These calculated values have been blurred a little, so none is exact

Q: What does approximate HSE06 give for Ca on Hf's site next to Sn on Hf's site in monoclinic HfO2 in P21/c (remark: the host may rearrange around Ca_Hf–Sn_Hf(0); the host may rearrange around Ca_Hf(0))?
A: The binding energy associated with Ca_Hf(0) + Sn_Hf(0) → Ca_Hf–Sn_Hf(0) is 0.18 eV.